Estimates, from a fitted model

Columns: ML-estimated band gap energy [eV]; ML-estimated static permittivity; ML-estimated melting temperature [K]
Ga3K3Se20Si7, 2.79 9.5 990
Li0.036Rb0.084CoO2, 0.94 11.4 1150
Bi2Se3O6 (R-3m), 2.82 23.1 889
NbBS4, 2.01 10.2 1224
CsEu0.95C0.05Br3, 2.78 6.6 964
CsSi2Te2NO4F6, 4.45 6.5 756
Ga1.71As0.29Se0.15, 0.94 22.3 695
LiCdAlO3, 4.38 8.7 1620
TiNbN3, 1.34 71 1978
ZnHg2BS4, 2.20 14.2 1013
K0.96Rb0.04Cl, 8.34 4.77 998
La2TiSe5, 0.67 28.3 1710
Ni0.25Cu0.75Fe2O4, 1.73 16.6 1528
MgTi2(AsO5)2 (P21/c), 3.24 11.7 1398
Ba3Ta2O8, 5.17 15.4 1973
Y2Se3O12, 5.10 7.7 1053
Ag2SiS2.25Se0.75, 2.46 9.3 997
Gd3B2S6, 2.38 15.3 1659
La3AsS5Cl2, 2.99 13.8 1340
CsPrTa4O12, 3.80 44.9 2020
W0.98Te0.02O3, 2.77 73 1683
HgAg2GeS4, 1.82 11.9 1094
CsPbBr0.13Cl2.87, 2.95 25.2 813
CuI2O8, 2.63 6.7 603
Zn2Se3O8, 4.36 10.7 805
MnSnMoO6, 1.83 17.9 1323
Cs3Mg2Zn4As3S12, 2.79 9.0 1071
In2CrBr2O11, 3.06 9.4 779
In4Pb7Se13, 0.63 138 1083
Rb5Pb8Au, 0.37 17.7 741
MoS0.95Se1.05, 1.66 13.2 1490
Ca3W2N6 (Imm2), 1.77 17.3 1748